Be$_3$Hg$_3$AsSe$_6$S$_3$(001) surface (P4$_2$/m, #84); ML-r²SCAN+rVV10; ionisation energy 5.72 eV
LaOF(100) surface (P2$_1$/c, #14); ML-r²SCAN+rVV10; ionisation energy 6.10 eV
Cu6MoO8 (P-4n2), (111) surface; ML-r²SCAN; ionisation energy 5.39 eV
Sr$_4$Mn$_3$O$_{10}$(010) surface (Cmce, #64); ML-r²SCAN; ionisation energy 4.06 eV